formula; functional; work function of the film minus that of the substrate [eV]
Pa-3 PdAs2(100) on Pm-3n Nb3Te(111); ML-r2SCAN+rVV10; 1.4
Na (110) [Im-3m]/ZrTe (11-20) [P-6m2] interface; ML-r2SCAN+rVV10; -0.9
Ti₃AlC (110) [Pm-3m]/Cu (100) [Fm-3m] interface, fit 2; ML-r2SCAN+rVV10; -1.1
MoP (10-11) [P-6m2]/Al (110) [Fm-3m] interface; ML-r2SCAN+rVV10; 0.2
P-421c Pd4Se(100) on Fm-3m Au(100); ML-r2SCAN+rVV10; -0.3
Nb₄AlC₃ (0001) [P6₃/mmc]/Lu (10-10) [P6₃/mmc] interface; ML-r2SCAN+rVV10; 1.0
Fm-3m Th(111) on Pbcn Mo2C(010); ML-r2SCAN+rVV10; -0.7
Cu₃Al (100) [Pmmn]/Pd₂Si (0001) [P-62m] interface, fit 3; ML-r2SCAN+rVV10; 0.3